# Values estimated by a neural network (not calculations)

Calculations on orthorhombic La2CaB2N4 (Immm, #71) with ML-r2SCAN+rVV10 yield a CIE L* of 45.4.
With ML-r2SCAN, we obtain for orthorhombic Sb12AuCo3 (Pmmm, #47) an unscreened Drude plasma energy of 2.53 eV.